Estimated by a model fitted to DFT

We ran ML-estimated r2SCAN+rVV10 on I4/mmm Ba2ZnN2(110) on Pbcm PbO(100) and found that its ideal work of separation (W_sep) is 0.46 J/m^2.
When the BaMg2P2(0001)/rhombohedral Ga2O3(0001) interface is calculated with ML-estimated r2SCAN+rVV10, the ideal work of separation (W_sep) is 1.88 J/m^2.
We ran ML-estimated r2SCAN+rVV10 on TaC(001) covered by La(111) (remark: this method has passed no lab check, and failed one on pairs that react) and found that its separation work is 2.52 J/m^2.
We ran ML-estimated r2SCAN+rVV10 on S-terminated Ti2SC(0001) covered by Cu(111) (remark: this method has passed no lab check, and failed one on pairs that react) and found that its separation work is 1.82 J/m^2.
When Pnma PdGe(011) on I41md TaAs(001) is calculated with ML-estimated r2SCAN+rVV10, the ideal work of separation (W_sep) is 3.28 J/m^2.
We ran ML-estimated r2SCAN+rVV10 on the Sb2Te(0001)/TaNi3(001) interface and found that its ideal work of separation (W_sep) is 2.38 J/m^2.
When I-42m V3S(110) on R-3m KPrO2(0001) is calculated with ML-estimated r2SCAN+rVV10 (remark: this method failed a lab check: work of separation), the ideal work of separation (W_sep) is 0.54 J/m^2.
We ran ML-estimated r2SCAN+rVV10 on P-3m1 Ta2C(01-11) on Pnma YCuS2(100) (remark: this method failed a lab check: work of separation) and found that its ideal work of separation (W_sep) is 1.51 J/m^2.
When the LaPt2(100)/CuAu(101) interface is calculated with ML-estimated r2SCAN+rVV10, the ideal work of separation (W_sep) is 2.54 J/m^2.
We ran ML-estimated r2SCAN+rVV10 on P21/c Pd7Se2(001) on I-42d CuGaS2(110) (remark: this method failed a lab check: work of separation) and found that its ideal work of separation (W_sep) is 1.35 J/m^2.
We ran ML-estimated r2SCAN+rVV10 on YB6(111) covered by Nb(110) (remark: this method has passed no lab check, and failed one on pairs that react) and found that its separation work is 3.77 J/m^2.
We ran ML-estimated r2SCAN+rVV10 on the ZrMo2(111)/TaRu(110) interface and found that its ideal work of separation (W_sep) is 5.47 J/m^2.
We ran ML-estimated r2SCAN+rVV10 on the PtAs2(110)/AlSb(110) interface and found that its ideal work of separation (W_sep) is 1.44 J/m^2.
When the Ta2N(10-10)/cubic ZnS(110) interface is calculated with ML-estimated r2SCAN+rVV10 (remark: this method failed a lab check: work of separation), the ideal work of separation (W_sep) is 1.91 J/m^2.
When the Sn(100)/WN(10-10) interface is calculated with ML-estimated r2SCAN+rVV10, the ideal work of separation (W_sep) is 0.8 J/m^2.
We ran ML-estimated r2SCAN+rVV10 on the Mg(10-10)/Hf2Si(211) interface and found that its ideal work of separation (W_sep) is 2.15 J/m^2.
When the Mg2NF(001)/Cu2ZnSnSe4(100) interface is calculated with ML-estimated r2SCAN+rVV10, the ideal work of separation (W_sep) is 0.37 J/m^2.
When the ScS(100)/MoGe2(001) interface is calculated with ML-estimated r2SCAN+rVV10, the ideal work of separation (W_sep) is 1.76 J/m^2.
When the CoSi2(111)/LuPd(111) interface is calculated with ML-estimated r2SCAN+rVV10, the ideal work of separation (W_sep) is 3.03 J/m^2.
We ran ML-estimated r2SCAN+rVV10 on TiN(001) on NaF(001) (rock salt structure) (remark: this method failed a lab check: a work of adhesion's change between two substrates) and found that its separation work is 0.4 J/m^2.
When P21212 Pd7Se4(010) on Pnma BaI2(101) is calculated with ML-estimated r2SCAN+rVV10 (remark: this method failed a lab check: work of separation), the ideal work of separation (W_sep) is 0.83 J/m^2.
We ran ML-estimated r2SCAN+rVV10 on the NbAu2(10-11)/TiRu(100) interface and found that its ideal work of separation (W_sep) is 3.78 J/m^2.
When W5Si3(101) covered by Al3Sc(111) is calculated with ML-estimated r2SCAN+rVV10 (remark: this method has passed no lab check, and failed one on pairs that react), the separation work is 3.36 J/m^2.
When the Cu3Au(100)/K2MgH4(001) interface is calculated with ML-estimated r2SCAN+rVV10 (remark: this method failed a lab check: work of separation), the ideal work of separation (W_sep) is 0.75 J/m^2.
When PbF2(111) covered by In(101) is calculated with ML-estimated r2SCAN+rVV10 (remark: this method failed a lab check: a work of adhesion's change between two substrates), the separation work is 0.46 J/m^2.
We ran ML-estimated r2SCAN+rVV10 on the Ir3Ge7(100)/Ca2PI(10-14) interface (remark: this method failed a lab check: work of separation) and found that its ideal work of separation (W_sep) is 1.16 J/m^2.
When the Hf3AlN(001)/Fe3Al2Si4(001) interface is calculated with ML-estimated r2SCAN+rVV10, the ideal work of separation (W_sep) is 3.65 J/m^2.
We ran ML-estimated r2SCAN+rVV10 on the AgScSe2(10-10)/rhombohedral GeTe(11-20) interface and found that its ideal work of separation (W_sep) is 0.39 J/m^2.
We ran ML-estimated r2SCAN+rVV10 on the BaMg2Sb2(0001)/Nd2O2S(0001) interface and found that its ideal work of separation (W_sep) is 0.83 J/m^2.
We ran ML-estimated r2SCAN+rVV10 on Pbcm PbO(100) on R-3c IrF3(0001) and found that its ideal work of separation (W_sep) is 1.06 J/m^2.
When the Pt3Si(11-1)/tetragonal PbTiO3(100) interface is calculated with ML-estimated r2SCAN+rVV10 (remark: this method failed a lab check: work of separation), the ideal work of separation (W_sep) is 1.45 J/m^2.
When Pnma NdRhO3(001) on Pnma GdScO3(001) is calculated with ML-estimated r2SCAN+rVV10, the ideal work of separation (W_sep) is 3.36 J/m^2.